Surrogate-model predictions

Compound	Functional	Remark	Work of separation [J/m²]
Pt(100) (Fm3̄m)/K₃OI(100) (Pm3̄m) stack	estimated r2SCAN+rVV10	this method failed a lab check: work of separation	1.63
TiC(100) (Fm3̄m)/Ti(101̄0) (P6₃/mmc) stack	estimated r2SCAN+rVV10	-	3.99